Estimated by a model fitted to DFT

With ML-predicted HSE06, we obtain for a complex of the Bi_Si substitutional defect and a vacant Si site at nearest-neighbour separation in 4H-SiC an energy gain upon Bi_Si(-1) + v_Si(-1) → Bi_Si–v_Si(-2) of 1.81 eV.
Calculations on an extra Ni atom between lattice sites and the F_i defect on neighbouring sites in wurtzite GaN with ML-HSE06 yield an association energy for F_i(-1) + Ni_i(0) → F_i–Ni_i(-1) of 0.43 eV.
With estimated HSE06, we obtain for the Nb_Hf-O_Hf pair in monoclinic HfO2 a binding energy (positive if they attract) (between neutral defects) of 1.18 eV.
With surrogate HSE06, we obtain for a complex of substitutional La on the Ga sublattice and substitutional Si on the Sb sublattice in zinc-blende GaSb (F-43m) a binding energy at E_F = mid-gap of 0.19 eV.
With surrogate HSE06, we obtain for Nb on In's site next to Nb on Zn's site in InGaZnO4 (P2/m) (an ordered alloy) a fixed-charge binding energy (q = +4) of -0.89 eV.
With ML-predicted HSE06, we obtain for the 1NN complex of a single Si vacancy with substitutional Sc on the Si site in β-Si3N4 a binding energy in the neutral charge state of 1.75 eV.
Calculations on one Cr atom in an interstitial position as a nearest neighbour of the Ba-on-In substitution in zinc-blende InP (F-43m) with surrogate HSE06 yield a pair binding energy for a Fermi level at the valence band's top of 0.5 eV.
Calculations on Li on B's site next to a vacancy of B in cubic BN with ML-HSE06 yield a binding energy of the neutral pair of 2.43 eV.
Calculations on P on Ge's site next to Zn on Ge's site in diamond-cubic Ge with ML-estimated HSE06 yield a binding energy evaluated at the conduction band's bottom of 0.9 eV.
With ML-estimated HSE06, we obtain for the Cu_i-H_i pair in α-Al2O3 (R-3c) an energy gain upon Cu_i(+2) + H_i(+1) → Cu_i–H_i(+3) of -0.56 eV.
Calculations on C on La's site next to C on La's site in A-type La2O3 with estimated HSE06 yield an equilibrium binding energy at mid-gap of 1.2 eV.
With estimated HSE06, we obtain for a complex of the O vacancy and a vacant O site in monoclinic ZrO2 an association energy for v_O(0) + v_O(0) → v_O–v_O(0) of 0.12 eV.